Surrogate-model predictions

4H-SiC, Cl at an interstitial site next to a vacancy on the Si sublattice / ML-HSE06 / pair binding energy (v_Si(-2) + Cl_i(-1) → v_Si–Cl_i(-3)) 3.64 eV